formula & symmetry & method & remark & highest zone-center phonon frequency [cm⁻¹] \\
\hline
Mn1 O6 Sr5 & C2/m, monoclinic & ML-r2SCAN+U & without LO-TO splitting & 452 \\
Al1 As5 Cd2 Si2 Te1 Zn1 & P1, triclinic & ML-HSEsol & without LO-TO splitting & 420 \\
Ag1 P1 S2 Te1 & R-3m, rhombohedral & ML-DFT (r2SCAN) & without LO-TO splitting & 531 \\
Mg2 O6 Sn1 Ti1 & R3, rhombohedral & ML-DFT (r2SCAN) & without LO-TO splitting & 726 \\